Throughout this document, values are a machine-learned model's estimates of what the named functional would produce, not calculations or measurements. Some random noise has been added.

Note on the 1NN complex of Mn on the La sublattice with Co substituting for Al in LaAlO3: pair binding energy (energy of the isolated neutral defects minus that of the neutral pair) with ML-predicted HSE06 is about 0.5 eV.
Based on ML-predicted r2SCAN, the minimum segregation energy (interface minus semiconductor interior, at the most favourable site) for a single C interstitial sitting between the NiSi (MnP type) film and the Ge(001) surface (remark: an idealized interface) is estimated at -2.09 eV.
[ML-predicted r2SCAN] The segregation energy (dopant energy at the best interface site minus that inside the semiconductor) for Mo at an interstitial site at the interface between Cr and SiGe(001) (remark: an idealized interface) is about -1.7 eV.
This section concerns the interface between TiN(001) and C49-type TiSi2(111) containing 10.2 P atoms per square nanometre (remark: not checked against measurements), whose relaxed separation energy per unit area in ML-predicted r2SCAN is 0.7 J/m2.
Entry for W on the Si sublattice and substitutional Au on the Si site on neighbouring sites in HfSiO4: ML-predicted HSE06 complex binding energy (sum of the two neutral formation energies minus that of the neutral pair) = about 2.39 eV.
At the ML-predicted HSE06 level, the interstitial trapping energy for the defect in Ge made by adding an interstitial B atom to a vacancy with four In on neighbouring lattice sites (remark: all defects neutral) is about 2.3 eV.
The value we adopt for the ML-predicted HSE06 neutral-pair binding energy (positive when the pair is more stable than its separate neutral parts) of Ag at an interstitial site in the first coordination shell of the Ag_Al substitutional defect in zinc-blende AlAs is about 2.00 eV.
According to ML-predicted r2SCAN, the interfacial dopant segregation energy for an interstitial Cl atom sitting between the ScRh film and the Si(001) surface (remark: an idealized interface) equals -2.31 eV.
Property: binding energy of the added interstitial; system: a single Na interstitial trapped by a dopant-vacancy complex of composition AsV in silicon (remark: all defects neutral); ML-predicted HSE06 value: 2.64 eV.
Using ML-predicted r2SCAN+rVV10, we find that the relaxed interfacial work of separation for rhombohedral MoB2-type MoB2(01-12) covered first with 13.0 atoms/nm² of C and then with CuZn(110) (remark: this method has passed no lab check, and failed one on pairs that react) is 2.1 J/m2.
Entry for germanium with substitutional Nb sitting right next to Ag on the Ge sublattice (remark: all defects neutral): ML-predicted HSE06 defect-pair binding energy = 1.5 eV.
System: Cr(110)/N-ended TaN(11-21) (ε-TaN structure) with O at an areal density of 2.9 nm^-2 between film and substrate (remark: not checked against measurements); functional: ML-predicted r2SCAN; relaxed work of separation (impurity left on the energetically preferred surface): about 2.8 J/m².
System: Sr on the Ge sublattice in the first coordination shell of B on the Si sublattice in SiGe, ordered as zinc blende (the real alloy is random) (remark: all defects neutral); functional: ML-predicted HSE06; defect-defect binding energy: 0.90 eV.
In the case of a single O interstitial and substitutional Si on the O site on neighbouring sites in Sc2O3 (remark: all defects neutral), the pair binding energy from ML-predicted HSE06 is 4.4 eV.
Property: energy of segregation (dopant at the optimal interface site minus dopant in the semiconductor); system: an extra Mn atom between lattice sites at the interface of RuZn3 (relaxed from COD 7007706) on Si(001) (remark: an idealized interface); ML-predicted r2SCAN value: -2.4 eV.
